Estimated by a model fitted to DFT

ML-estimated HSE06 run on 2H-AlN, Zn_Al-Ba_Al complex finished: complex binding energy (Ba_Al[+1] + Zn_Al[0] ⇌ (Ba_Al-Zn_Al)[+1], energy cost of separating the pair) = 0.73 eV
estimated HSE06 run on baddeleyite-type HfO2, H_i-Mn_Hf complex finished: complex binding energy (Fermi energy at the conduction band edge, energy cost of separating the pair) = -0.45 eV
ML-estimated r2SCAN run on LiTaO3 in R3c, W hopping between interstitial positions, rhombohedral, singly positive finished: migration barrier = 1.94 eV
ML-predicted HSE06 run on InGaZnO4 in P2/m, Sr_In-P_O complex, an ordered alloy finished: complex binding energy (neutral pair from neutral constituents, energy cost of separating the pair) = 1.93 eV
estimated HSE06 run on diamond cubic Si, Pd_Si-C_Si complex finished: complex binding energy (neutral pair from neutral constituents, energy cost of separating the pair) = 0.62 eV
surrogate HSE06 run on h-BN, Fe_i-V_B complex finished: complex binding energy (Fermi energy at the conduction band edge, energy cost of separating the pair) = 3.84 eV
estimated HSE06 run on zinc blende ZnSe in F-43m, Ni_i-H_i complex (remark: shallow levels aren't counted) finished: E(+2/+3) - E_VBM = 0.01 eV
ML-predicted HSE06 run on zinc blende GaP, V_P-Mo_Ga complex finished: complex binding energy (Fermi energy at the valence band edge, energy cost of separating the pair) = -0.27 eV